Learned estimates of DFT results for known or invented materials (not first-principles results):

According to ML-r²SCAN, orthorhombic Th₄Ge₅P₅Ir₃Ru₃ (space group Pmmm, orthorhombic) has a reflectivity at the dip of 43.5 %.
According to ML-r²SCAN, tetragonal Hf₄Ge₃Mg (space group P4/mmm, tetragonal) has a reflectivity at the dip of 44.3 %.
At the ML-r²SCAN level, hexagonal V₂B (space group P6̄2m, hexagonal) shows a reflectivity at the dip of 51.2 %.
At the ML-r²SCAN level, orthorhombic HoIrZn₃ (space group Cmcm, orthorhombic) shows a reflectivity at the dip of 45.4 %.
At the ML-r²SCAN level, orthorhombic Ho₂AgGe₃ (space group Fmmm, orthorhombic) shows a reflectivity at the dip of 47.6 %.
According to ML-r²SCAN, tetragonal Ti₃ZnCuNi₃Pt₂ (space group I4/mmm, tetragonal) has a reflectivity at the dip of 52.6 %.
According to ML-r²SCAN, orthorhombic ScZn₆Ga (space group Pmm2, orthorhombic) has a reflectivity at the dip of 63.6 %.
According to ML-r²SCAN, monoclinic RbY₆Cr₂Se₃N₂ (space group Pm, monoclinic) has a reflectivity at the dip of 27.4 %.